Estimates for ideal, clean interfaces

Crystal & Method & Remark & Work of separation [J/m²] \\
\hline
orthorhombic bismuth metasilicate (110) covered by orthorhombic SrNbO3(010) & ML-estimated r2SCAN+rVV10 & this method failed a lab check: work of separation & 1.93 \\
tetragonal dysprosium oxytelluride (101) covered by enargite-type copper selenophosphate (010) & ML-estimated r2SCAN+rVV10 & - & 0.6 \\